Cu-Ni amorphous alloy (36 at.% Ni, balance Cu) by ML-r2SCAN meta-GGA (remark: a learned potential made the glass; the modulus is about 15% above a fully relaxed glass's) -> Young's modulus (Y) 100 GPa
a-In-Ge-Te-Sb (23 at.% Ge, 17 at.% Te and 14 at.% Sb, balance In) by ML-r²SCAN+rVV10 (remark: a learned potential made the glass) -> Young's modulus (Y) 42 GPa
Fe-Nb-Ta-Si amorphous alloy (15 at.% Nb, 10 at.% Ta and 8 at.% Si, balance Fe) by ML-r2SCAN meta-GGA (remark: a learned potential made the glass; the modulus is about 15% above a fully relaxed glass's) -> Young's modulus (Y) 148 GPa
amorphous lanthanum silicon oxide (Si/(La+Si) = 0.26) by ML-r²SCAN+rVV10 (remark: a learned potential made the glass) -> Young's modulus (Y) 78 GPa
amorphous B61Ni31Hf8 oxide by ML-r²SCAN+rVV10 (remark: a learned potential made the glass) -> Young's modulus (Y) 64 GPa
amorphous indium aluminum tungsten oxide (Al/(In+Al+W) = 0.17, W/(In+Al+W) = 0.13) by ML-r²SCAN+rVV10 (remark: a learned potential made the glass) -> Young's modulus (Y) 101 GPa
amorphous Sb42Ge12Te46 by ML-r²SCAN+rVV10 (remark: a learned potential made the glass) -> Young's modulus (Y) 24 GPa
Ca-Zr-Zn amorphous alloy (18 at.% Zr and 11 at.% Zn, balance Ca) by ML-r2SCAN meta-GGA (remark: a learned potential made the glass; the modulus is about 15% above a fully relaxed glass's) -> Young's modulus (Y) 21 GPa
Ni-Co-B amorphous alloy (26 at.% Co and 18 at.% B, balance Ni) by ML-r2SCAN meta-GGA (remark: a learned potential made the glass; the modulus is about 15% above a fully relaxed glass's) -> Young's modulus (Y) 142 GPa
amorphous hafnium phosphorus aluminum oxide (P/(Hf+P+Al) = 0.19, Al/(Hf+P+Al) = 0.12) by ML-r²SCAN+rVV10 (remark: a learned potential made the glass) -> Young's modulus (Y) 120 GPa
Zr-W amorphous alloy (17 at.% W, balance Zr) by ML-r2SCAN meta-GGA (remark: a learned potential made the glass; the modulus is about 15% above a fully relaxed glass's) -> Young's modulus (Y) 71 GPa
a-HfZrYON (29.7 at.% Hf, 6.6 at.% Zr, 2.3 at.% Y, 32.6 at.% O and 28.9 at.% N) by ML-r²SCAN+rVV10 (remark: a learned potential made the glass) -> Young's modulus (Y) 158 GPa